Estimates, from a fitted model

ML-estimated bandgap [electronvolts]:
EuGdSe3 | 1.1
H8AgC2BrS2N4 | 3.7
InSb0.53As0.47 | 0.12
Zn0.2Ni0.8As2O6 | 3.6